- Ni3V2O7 [Cmc21]: ML-r²SCAN+U and HSE06 ionic permittivity 18
- IrPZr [P3m1, #156]: ML-r2SCAN resistivity times mean free path along best axis 16 ×10⁻¹⁶ Ω m²
- As4BaP2S8 [Ibam, #72], 300 K: ML-r²SCAN+rVV10 four phonon percent of heat carrying phonons scattering 14
- AsAu2PYb [P4/nmm, #129]: ML-r2SCAN Debye temperature of the mean phonon frequency 242 K
- Cl6Dy2HfO7Sc4 [P21/c, #14]: ML-HSE06 reflectance below the gap 0.14
- Ag2O3Sr2 [I4/mmm, #139]: ML-r²SCAN shifted to the HSE06 gap refractive index at 589 nm (along c) 2.2
- Mg6RhP [R-3]: ML-r2SCAN universal anisotropy index 2.4
- Au2O16S4Zn [C2/m, #12], 300 K: ML-r2SCAN heat capacity weighted anharmonic linewidth percent of frequency 3.0